Estimates, from a fitted model

compound | ML-estimated relative permittivity
Cr₂SiO₈: 6.3
Ba₂In₀.₉₈Sc₀.₀₂NbMo₀.₀₂O₆.₀₆: 32
Ba₃Li₆MgAs₄O₁₇: 10
Sr₄ErBi₃O₁₀: 21
FePF₆: 4.7
barium bromide chloride: 8
TlKO₂ [R3̄m, #166]: 12
CaGeSnO₅: 15
Li₂Y₂PdSe₂S₁₀: 11
Ba₅Nb₂V₂O₁₅: 16
H₄C₁₂S₄BrCl₃O₂: 4.6
ScZn₂TaO₆: 24
EuVPdO₆: 15
Ca₄YbLa₃S₁₀: 17
Mn₄B₆O₁₃: 7.8
Gd(OAg)₃: 13